Rough figures, taken from calculations and perturbed at random

Formula & Symmetry & System & Method & Remark & Result \\
\hline
hexagonal GaN & - & vacancy–tin defect pair (V_Ga–Sn_Ga) & approximate DFT-HSE06 & - & E(1+/0) - E_VBM 1.1 eV \\
wurtzite AlN & - & vacancy–calcium defect pair (V_N–Ca_Al) & approximate DFT-HSE06 & - & binding energy of the complex (> 0 is attractive) for Ca_Al⁰ + V_N¹⁺ -> (Ca_Al–V_N)¹⁺ 1.99 eV \\
monoclinic HfO2 & P21/c & F on O's site next to La on Hf's site & approximate DFT-HSE06 & - & binding energy of the complex (> 0 is attractive) for F_O¹⁺ + La_Hf¹⁻ -> (F_O–La_Hf)⁰ 0.73 eV \\
4H-SiC & #186 & fluorine–boron defect pair (Fᵢ–B_C) & approximate DFT-HSE06 & B_C–F_i(+4) may not be converged & binding energy of the complex (> 0 is attractive) for B_C¹⁺ + Fᵢ¹⁺ + 2 h⁺ -> (B_C–Fᵢ)⁴⁺ 2.53 eV \\
HfZrO₄ & #7 & titanium–fluorine defect pair (Ti_Hf–F_O), chemically ordered alloy & approximate DFT-HSE06 & - & binding energy of the complex (> 0 is attractive) for F_O¹⁺ + Ti_Hf¹⁻ -> (F_O–Ti_Hf)⁰ 0.4 eV \\
alpha-Al2O3 & R-3c & C on Al's site next to Ti on Al's site & approximate DFT-HSE06 & C_Al–Ti_Al(-1) has rearranged away from the named sites & binding energy of the complex (> 0 is attractive) for C_Al¹⁻ + Ti_Al⁰ -> (C_Al–Ti_Al)¹⁻ 1.54 eV \\